# Surrogate-model predictions for possibly hypothetical materials

When the (010) surface of Ti3GaN in Cmcm is calculated with ML-r²SCAN, the WF is 4.4 eV.